Predictions of a model fitted to DFT (not simulated directly).

compound	symmetry	method	formation energy [eV per atom]
Ag4ZrMg3Ge3S10	P-1, no. 2	ML-r2SCAN meta-GGA	-0.82
Au2Ga2VTaEr	R3m, no. 160	ML-DFT (PBEsol)	-0.32
Rb2Ga2O9Ta2	P-1, no. 2	ML-r2SCAN meta-GGA	-2.56
Gd2ZnSbO7	Cmcm, no. 63	ML-r2SCAN+U	-2.54
rhodium tin antimonide (Rh12Sn3Sb)	P4/mmm, no. 123	ML-r2SCAN meta-GGA	-0.29
K2TiTe2Se	P-1	ML-r2SCAN+rVV10	-1.20
Sc3Ti4CuPd8	P3m1	ML-r2SCAN meta-GGA	-0.64
strontium thallium copper oxide (Sr2TlCu3O7)	R-3m, no. 166	ML-r2SCAN meta-GGA	-1.42
hafnium zirconium iron silicide (Hf21ZrFe4Si9)	Cmm2, no. 35	ML-r2SCAN meta-GGA	-0.55
LiTlMgTe2	C2/m	ML-r2SCAN+rVV10	-0.82
intermetallic Zr4V2W3Re3	R-3m, no. 166	ML-r2SCAN meta-GGA	-0.29
yttrium zirconium platinum nitride (YZr9Pt4N8)	R-3m, no. 166	ML-r2SCAN meta-GGA	-1.65